Machine-learning estimates, not calculations

Ag$_2$F(01-11) (P-3m1)/TiB$_2$(10-12) (P6/mmm) stack by estimated r²SCAN+rVV10 → work of separation 3.2 J m-2
HfTe$_2$(0001) (P-3m1)/Ba$_2$OTe(001) (P4/nmm) stack by estimated r²SCAN+rVV10 (remark: this method failed a lab check: work of separation) → work of separation 0.39 J m-2
Pm-3n Nb3Pt(100) on Fm-3m LaN(100) by estimated r²SCAN+rVV10 (remark: this method failed a lab check: work of separation) → work of separation 2.54 J m-2
P63/mmc Pm(0001) on P21/m TaSe3(10-1) by estimated r²SCAN+rVV10 → work of separation 2.56 J m-2
Ba$_3$SnO(100) (Pm-3m)/ErMg(110) (Pm-3m) stack by estimated r²SCAN+rVV10 → work of separation 1.39 J m-2
HoRh(111) (Pm-3m)/LiI(110) (Fm-3m) stack by estimated r²SCAN+rVV10 (remark: this method failed a lab check: work of separation) → work of separation 0.88 J m-2
Ti$_2$GaC(0001) (P6$_3$/mmc)/HfIr$_3$(111) (Pm-3m) stack by estimated r²SCAN+rVV10 → work of separation 5.45 J m-2
Cu$_3$TaSe$_4$(100) (P-43m)/MgGeP$_2$(001) (I-42d) stack by estimated r²SCAN+rVV10 → work of separation 0.78 J m-2
ZrMo$_2$(100) (Fd-3m)/HfZrO$_4$(001) (P-1) [baddeleyite (001)] stack by estimated r²SCAN+rVV10 (remark: this method failed a lab check: work of separation) → work of separation 2.7 J m-2
Pnma PdGe(101) on P-3m1 HfTe2(0001) by estimated r²SCAN+rVV10 → work of separation 0.8 J m-2
Hf$_3$Al$_3$C$_5$(0001) (P6$_3$/mmc)/AlB$_2$(10-12) (P6/mmm) stack by estimated r²SCAN+rVV10 → work of separation 2.32 J m-2
YPd$_3$(100) (Pm-3m)/SrCl$_2$(110) (Fm-3m) stack by estimated r²SCAN+rVV10 (remark: this method failed a lab check: work of separation) → work of separation 0.8 J m-2